All values below are estimates from a machine-learned model of what the named method would give, not calculations or measurements. Some random noise has been added.

In the case of the Fe_i defect attached to a vacancy decorated with four S on adjacent substitutional sites in germanium, the interstitial detachment energy (cost of moving the added interstitial far from the cluster, all species neutral) from ML-predicted HSE06 is about 1.7 eV.
The ML-predicted HSE06 binding energy (separated minus paired, all defects neutral) for Ru at an interstitial site and a single Ta interstitial side by side in SiGe (F-43m) is 1.0 eV.
In ML-predicted HSE06, the binding energy (energy released when two neutral defects form a neutral pair) associated with a defect pair in SiGe, ordered as zinc blende (the real alloy is random) with an interstitial Li atom next to interstitial B is 0.9 eV.
For the Mg(0001)/Mo2C(111) (ζ-Fe2N structure) interface with 1.3e15 C atoms per square centimetre (remark: this method has passed no lab check, and failed one on pairs that react), the ML-predicted r2SCAN+rVV10 relaxed work of separation (cost per unit area of detaching the film, with the impurity on the more favourable face) is 2.5 J/m².
The value we adopt for the ML-predicted r2SCAN+rVV10 relaxed adhesion energy (work per area to split the interface, minimized over which surface keeps the impurity) of a layer of Cu(111) on a substrate of corundum-type Al2O3(11-20) with 9.4 atoms/nm² of S sandwiched between them (remark: this method failed a lab check: a work of adhesion's change between two substrates) is 0.6 J/m².
ML-predicted HSE06 | a single P atom replacing Ti with the O vacancy as its nearest neighbour in anatase TiO2 | binding energy (cost of moving the two defects far apart, all species neutral) | about 0.03 eV
ML-predicted HSE06 | the N-on-O substitution directly beside the O interstitial in SnO2 (P42/mnm) | neutral-state binding energy | 1.56 eV
Turning to the W interstitial at the Si(001) face beneath a layer of WSi2 (MoSi2 type) (remark: an idealized interface), the ML-predicted r2SCAN segregation energy (energy change on moving the dopant from inside the semiconductor to its most stable interface site) amounts to -2.96 eV.
In ML-predicted HSE06, the neutral-state binding energy associated with one Mn atom in place of a host Ge atom next to Be at a site normally held by Ge in Ge is about 0.2 eV.
According to ML-predicted r2SCAN, the best-site segregation energy for the Au/SiGe(001) interface with a single Te atom replacing Si (remark: an idealized interface) equals about -2.2 eV.
With ML-predicted HSE06, the pair binding energy (neutral charge states, negative if unbound) for interstitial O adjacent to a single Zr atom replacing Si in silicon is 1.23 eV.
